Surrogate-model predictions for known or invented materials:

compound & functional & cohesive energy (E$_{coh}$) [eV/atom] \\
\hline
type-I clathrate Ba$_4$Zn$_3$Ge$_{20}$ & ML-DFT-r2SCAN & 3.60 \\